Pb2FeNbO6 (R3)
functional: ML-r2SCAN+U
G: 41.2 GPa

Au2SnO4 (Imma)
functional: ML-r2SCANh
remark: without LO-TO splitting
highest optical phonon frequency at Γ: 667 1/cm

Pt5Ga3 deposited on O-terminated diamond(111)
functional: ML-r2SCAN with HSE06 band edges
remark: this method failed a lab check
Ec − EF at the interface: 3.90 eV

amorphous B–Si–O (27.7 at.% B, 10.2 at.% Si and 62 at.% O)
functional: ML-r2SCAN+rVV10
remark: a learned potential made the glass
density (d): 2.05 g/cm^3